Machine-learning estimates, not calculations

When V2O5(001) (P21/m) with a Ti5Al2C3(0001) (R-3m) overlayer is calculated with estimated r2SCAN+rVV10 (remark: this method failed a lab check: work of separation), the work of separation is 5 J m⁻². We ran estimated r2SCAN+rVV10 on Rb3AuO(110) (Pm-3m) with a HfSiO4(101) (I41/amd) overlayer and found that its work of separation is 1.1 J m⁻².